Machine-learning estimates, not calculations

Calculations on the vacancy-molybdenum pair (V_{Si}–Mo_{C}) in 4H-carborundum with ML-hybrid DFT (HSE06) (remark: shallow levels aren't counted) yield a transition level above valence band (-1/-2) of 2.32 eV.